Approximate values from a learned model for materials that may not exist

ML-r2SCAN+rVV10 run on melt-quenched amorphous (SiO2)0.72(La2O3)0.08(CaO)0.137(P2O5)0.063 (remark: a learned potential made the glass) finished: mean coordination of the cations = 4.65
ML-r2SCAN+rVV10 run on amorphous Si54Ni30Mg16 oxide (remark: a learned potential made the glass) finished: mean coordination of the cations = 4.26
ML-r2SCAN+rVV10 run on amorphous Bi78Zr15La7 oxide (remark: a learned potential made the glass) finished: mean coordination of the cations = 5.23
ML-r2SCAN+rVV10 run on amorphous Si85Mo15 oxide (remark: a learned potential made the glass) finished: mean coordination of the cations = 4.18
ML-r2SCAN+rVV10 run on silicon zirconium tantalum oxide glass (Si0.37Zr0.34Ta0.29O2.145) (remark: a learned potential made the glass) finished: mean coordination of the cations = 5.14
ML-r2SCAN+rVV10 run on In-La-Hf-O glass (cation ratio In:La:Hf = 81:11:8) (remark: a learned potential made the glass) finished: mean coordination of the cations = 5.76
ML-r2SCAN+rVV10 run on amorphous Si84Sr16 oxynitride with 52% N (remark: a learned potential made the glass) finished: mean coordination of the cations = 4.46
ML-r2SCAN+rVV10 run on amorphous Ta82Mg9Ti9 oxide (remark: a learned potential made the glass) finished: mean coordination of the cations = 5.60
ML-r2SCAN+rVV10 run on melt-quenched amorphous (La2O3)0.558(Nb2O5)0.212(SiO2)0.23 (remark: a learned potential made the glass) finished: mean coordination of the cations = 6.42
ML-r2SCAN+rVV10 run on zirconium zinc indium oxide glass (Zr0.51Zn0.41In0.08O1.55) (remark: a learned potential made the glass) finished: mean coordination of the cations = 5.51
ML-r2SCAN+rVV10 run on La31.3Si4.9Zr4.5O46.9N12.5 glass (remark: a learned potential made the glass) finished: mean coordination of the cations = 6.01
ML-r2SCAN+rVV10 run on titanium lanthanum zinc oxide glass (Ti0.47La0.35Zn0.18O1.645) (remark: a learned potential made the glass) finished: mean coordination of the cations = 6.01
ML-r2SCAN+rVV10 run on amorphous Al92Mo8 oxynitride with 50% N (remark: a learned potential made the glass) finished: mean coordination of the cations = 4.31
ML-r2SCAN+rVV10 run on Hf-Zr-B-O glass (cation ratio Hf:Zr:B = 85:11:4) (remark: a learned potential made the glass) finished: mean coordination of the cations = 6.36
ML-r2SCAN+rVV10 run on amorphous Bi82S18 oxynitride with 31% N (remark: a learned potential made the glass) finished: mean coordination of the cations = 4.88
ML-r2SCAN+rVV10 run on amorphous La31Ta26Fe24Al19 oxide (remark: a learned potential made the glass) finished: mean coordination of the cations = 5.85
ML-r2SCAN+rVV10 run on yttrium silicon oxide glass (Y0.67Si0.33O1.665) (remark: a learned potential made the glass) finished: mean coordination of the cations = 5.72
ML-r2SCAN+rVV10 run on aluminum hafnium yttrium strontium oxide glass (Al0.64Hf0.27Y0.05Sr0.04O1.615) (remark: a learned potential made the glass) finished: mean coordination of the cations = 5.25
ML-r2SCAN+rVV10 run on amorphous La50Al50 oxide (remark: a learned potential made the glass) finished: mean coordination of the cations = 5.54
ML-r2SCAN+rVV10 run on amorphous Al62La24B14 oxide (remark: a learned potential made the glass) finished: mean coordination of the cations = 4.90
ML-r2SCAN+rVV10 run on amorphous Al70Na30 oxynitride with 24% N (remark: a learned potential made the glass) finished: mean coordination of the cations = 4.45
ML-r2SCAN+rVV10 run on aluminum germanium boron oxide glass (Al0.71Ge0.18B0.11O1.59) (remark: a learned potential made the glass) finished: mean coordination of the cations = 4.50
ML-r2SCAN+rVV10 run on amorphous Al73Fe27 oxide (remark: a learned potential made the glass) finished: mean coordination of the cations = 4.69
ML-r2SCAN+rVV10 run on hafnium aluminum magnesium oxide glass (Hf0.59Al0.28Mg0.13O1.73) (remark: a learned potential made the glass) finished: mean coordination of the cations = 5.72
ML-r2SCAN+rVV10 run on zirconium yttrium hafnium oxide glass (Zr0.38Y0.33Hf0.29O1.835) (remark: a learned potential made the glass) finished: mean coordination of the cations = 6.49
ML-r2SCAN+rVV10 run on amorphous Hf72La18Si10 oxide (remark: a learned potential made the glass) finished: mean coordination of the cations = 6.27
ML-r2SCAN+rVV10 run on Si33.4Hf4.1O37.5N25 glass (remark: a learned potential made the glass) finished: mean coordination of the cations = 4.16
ML-r2SCAN+rVV10 run on Hf-B-Ta-O glass (cation ratio Hf:B:Ta = 81:15:4) (remark: a learned potential made the glass) finished: mean coordination of the cations = 6.02
ML-r2SCAN+rVV10 run on Si34.1Al2.2O48.5N15.3 glass (remark: a learned potential made the glass) finished: mean coordination of the cations = 3.98
ML-r2SCAN+rVV10 run on amorphous W45Bi29Te26 oxide (remark: a learned potential made the glass) finished: mean coordination of the cations = 5.12
ML-r2SCAN+rVV10 run on zinc gallium indium magnesium oxide glass (Zn0.68Ga0.13In0.13Mg0.06O1.13) (remark: a learned potential made the glass) finished: mean coordination of the cations = 4.37
ML-r2SCAN+rVV10 run on amorphous Si81As12La7 oxide (remark: a learned potential made the glass) finished: mean coordination of the cations = 4.15